Surrogate-model predictions for real and hypothetical materials.

When the AlGaP (Al fraction 0.8125)/gallium arsenide heterojunction on GaAs0.6875Sb0.3125(001) is calculated with ML-HSE06+SOC, the predicted second layer's gap is 0.91 eV. We ran ML-HSE06+SOC on the InGaAs (In fraction 0.8125)/In0.25Al0.625Ga0.125As heterojunction on GaP0.375Sb0.625(001) and found that its predicted second layer's gap is 1.64 eV. When the MgSTe (Te fraction 0.125)/HgZnSe (Hg fraction 0.625) heterojunction on GaSb(110) is calculated with ML-HSE06+SOC, the predicted second layer's gap is 0.379 eV. When the In0.3125Ga0.6875As0.75Sb0.25/In0.375Al0.625As0.75P0.25 heterojunction on InP(001) is calculated with ML-HSE06+SOC, the predicted second layer's gap is 1.75 eV. We ran ML-HSE06+SOC on the InAlP (In fraction 0.6875)/InAsP (P fraction 0.5625) heterojunction on InP(001) and found that its predicted second layer's gap is 0.89 eV. When the In0.25Ga0.75As0.875Sb0.125/Hg0.5625Cd0.4375S0.5625Se0.4375 heterojunction on InP(001) is calculated with ML-HSE06+SOC, the predicted second layer's gap is 0.71 eV. We ran ML-HSE06+SOC on In0.8125Al0.1875As/InAs0.4375P0.5625 on InP(001) and found that its predicted second layer's gap is 0.90 eV. We ran ML-HSE06+SOC on Sn/Si0.46875Ge0.53125 on Si(001) and found that its predicted second layer's gap is 0.75 eV. We ran ML-HSE06+SOC on the AlGaAs (Al fraction 0.5)/AlAsSb (Sb fraction 0.375) heterojunction on InP(110) and found that its predicted second layer's gap is 1.55 eV. When the InAsSb (Sb fraction 0.25)/Zn0.75Cd0.25S0.1875Se0.125Te0.6875 heterojunction on InP(110) is calculated with ML-HSE06+SOC, the predicted second layer's gap is 1.64 eV. When the In0.75Ga0.25As0.5P0.5/InAlAs (In fraction 0.5) heterojunction on InAs(001) is calculated with ML-HSE06+SOC, the predicted second layer's gap is 1.01 eV. We ran ML-HSE06+SOC on the cadmium selenide/InGaAs (In fraction 0.25) heterojunction on Zn0.125Cd0.875Se(001) and found that its predicted second layer's gap is 0.369 eV.